ML-r2SCAN gives Y2Hf3C3 (space group Cm) an unscreened plasma frequency of 2.58 eV.

ML-r2SCAN gives MgNi27Si26 (space group Pm-3m) an unscreened plasma frequency of 4.06 eV.

ML-r2SCAN gives ZrSc2P (space group Cmcm) an unscreened plasma frequency of 2.42 eV.

ML-r2SCAN predicts that ZnGa5SnSbRh10 (space group Cmcm) has an unscreened plasma frequency of 3.93 eV.

ML-r2SCAN gives IrNi5Fe6 (space group Cmmm) an unscreened plasma frequency of 5.32 eV.

ML-r2SCAN predicts that In5Cu2Th (space group Immm) has an unscreened plasma frequency of 4.35 eV.

ML-r2SCAN gives MgPd5Al (space group P4/mmm) an unscreened plasma frequency of 5.39 eV.

ML-r2SCAN predicts that Ir5Ni5Al5Nb2Sc3 (space group Pnc2) has an unscreened plasma frequency of 2.52 eV.